Ga(010) on top of SnO(001) by ML-r²SCAN+rVV10 (remark: this method failed a lab check) -> work of interfacial separation per unit area 0.79 J/m²
Pt(111) on Nb-ended Nb2AlC(0001) (211 MAX structure) by ML-r²SCAN+rVV10 (remark: this method failed a lab check) -> work of interfacial separation per unit area 6.06 J/m²
Cu3Au(111) on top of BeAl2O4(101) by ML-r²SCAN+rVV10 (remark: this method failed a lab check) -> work of interfacial separation per unit area 1.07 J/m²
Sb(0001) on Hf-ended SrHfO3(101) (orthorhombic perovskite structure) by ML-r²SCAN+rVV10 (remark: this method failed a lab check) -> work of interfacial separation per unit area 0.44 J/m²
Pb(001) on Ga-ended Ti2GaC(0001) (211 MAX structure) by ML-r²SCAN+rVV10 (remark: this method failed a lab check) -> work of interfacial separation per unit area 1.22 J/m²
Ga(010) on top of YSi(010) by ML-r²SCAN+rVV10 (remark: this method failed a lab check) -> work of interfacial separation per unit area 1.97 J/m²
Cu(001) on top of HfSi2(111) by ML-r²SCAN+rVV10 (remark: this method failed a lab check) -> work of interfacial separation per unit area 2.86 J/m²
Re(0001) on top of Ni2Si(101) by ML-r²SCAN+rVV10 (remark: this method failed a lab check) -> work of interfacial separation per unit area 4.63 J/m²